Approximate values from a learned model for materials that may not exist

amorphous Si62Mg16Au14P8 oxide
functional: ML-r2SCAN meta-GGA
remark: a learned potential made the glass
static relative permittivity εr: 5.53